Machine-learning estimates for known or invented materials (not first-principles results).

ML-r²SCAN with HSE06 band edges run on Cd3O12Sr3Te2 in No. 230, Cd on the Te site (remark: further charges may be stable) finished: E(0/1-) - E_VBM = 1.20 eV
ML-DD-RSH-CAM run on AgIrS2 in No. 166, Ir vacancy (remark: further charges may be stable) finished: E(0/1-) - E_VBM = 0.90 eV
ML-HSE06 run on S3Sr2Zn in No. 62, substitutional N on the S site (remark: further charges may be stable) finished: E(0/1-) - E_VBM = 1.23 eV
ML-r²SCAN+rVV10 with HSE06 band edges run on K3NbSe4 in Pnma, W on Nb's site (remark: further charges may be stable) finished: E(0/1-) - E_VBM = 2.49 eV
ML-DD-RSH-CAM run on AlInRaSe4 in No. 125, Ra vacancy (remark: further charges may be stable) finished: E(0/1-) - E_VBM = 1.00 eV
ML-r²SCAN+rVV10 with HSE06 band edges run on Ba3As4 in Fdd2, Si on As's site (remark: further charges may be stable) finished: E(0/1-) - E_VBM = 0.68 eV
ML-HSE06 run on C7H14O2Cl2 in No. 1, interstitial O (remark: further charges may be stable) finished: E(0/1-) - E_VBM = 3.80 eV
ML-r²SCAN with HSE06 band edges run on SrNb2O6 in P21/c, Mn on Nb's site (remark: further charges may be stable) finished: E(0/1-) - E_VBM = 1.34 eV
ML-r²SCAN+rVV10 with HSE06 band edges run on As4CdGeIn2 in No. 121, substitutional Ru on the Cd site (remark: further charges may be stable) finished: E(0/1-) - E_VBM = 0.61 eV
ML-HSE06 run on kesterite Cu2MgSe4Sn, substitutional Mn on the Sn site (remark: further charges may be stable) finished: E(0/1-) - E_VBM = 0.29 eV
ML-HSE06 run on Nb2Se9 in P-1, Sn on Se's site (remark: further charges may be stable) finished: E(0/1-) - E_VBM = 0.87 eV
ML-HSE06 run on Ca2Ge3O8 in No. 12, substitutional Ni on the Ge site (remark: further charges may be stable) finished: E(0/1-) - E_VBM = 1.94 eV
ML-HSE06 run on As3Ga3MgTe in No. 160, substitutional Al on the Mg site (remark: further charges may be stable) finished: E(0/1-) - E_VBM = 1.54 eV
ML-HSE06 run on O3Y2 in No. 206, substitutional B on the O site (remark: further charges may be stable) finished: E(0/1-) - E_VBM = 3.79 eV
ML-HSE06 run on AgRb2S4Ta in No. 70, substitutional N on the S site (remark: further charges may be stable) finished: E(0/1-) - E_VBM = 1.16 eV
ML-r²SCAN+rVV10 with HSE06 band edges run on MoTe2 in P63/mmc, Nb on Mo's site (remark: further charges may be stable) finished: E(0/1-) - E_VBM = 0.15 eV